Estimates for ideal, clean interfaces

At the ML-estimated r2SCAN+rVV10 level, RaF₂ (111) covered by Nb₃B₄ (001) (remark: this method failed a lab check: work of separation) shows a work of separation of 0.8 J/m².